orthorhombic Rb$_2$BeCl$_4$ (Pnma) by ML-r²SCAN+rVV10 → hydrostatic pressure coefficient of the energy gap 174 meV/GPa
hexagonal Li$_2$Ba$_2$Si$_2$O$_7$ (P6$_1$22) by ML-r2SCAN → hydrostatic pressure coefficient of the energy gap 57 meV/GPa